Machine-learning estimates, not calculations

Formula  Symmetry  System  Functional  Remark  Result
monoclinic zirconium oxide  -  migration of the Si interstitial, 2- charge state  ML-hybrid DFT (HSE06)  -  migration barrier 1.93 eV
HZO (HfZrO4)  Pc  Cd(Hf)-Y(Hf) associate, an ordered alloy  estimated hybrid DFT (HSE06)  -  binding energy (positive if they attract) (Cd_Hf(0) + Y_Hf(-1) → Cd_Hf–Y_Hf(-1)) 0.39 eV
monoclinic hafnium dioxide  -  vacancy-mediated Te diffusion on the O sublattice, neutral charge state  estimated DFT (r2SCAN)  -  migration barrier 3.24 eV
rhombohedral lanthanum aluminum oxide  R-3c  Be(Al)-Ca(La) associate  ML-predicted hybrid DFT (HSE06)  shallow levels aren't counted  transition level above valence band (+1/0) 0.44 eV
InP  F-43m  Pt migration by the interstitial mechanism, zinc-blende, charge 0  ML-predicted DFT (r2SCAN)  -  migration barrier 0.79 eV
IGZO (InGaZnO4)  P2/m  Sn(Ga)-Ti(Zn) associate, an ordered alloy  ML-estimated hybrid DFT (HSE06)  -  binding energy (positive if they attract) (between neutral defects) -0.6 eV
rutile GeO2  P42/mnm  Zn on Ge's site next to a vacancy of O  surrogate hybrid DFT (HSE06)  -  binding energy (positive if they attract) (between neutral defects) 5.57 eV
zirconium orthosilicate (ZrSiO4)  I41/amd  Se(O)-Co(i) associate  ML-predicted hybrid DFT (HSE06)  -  binding energy (positive if they attract) (between neutral defects) 0.45 eV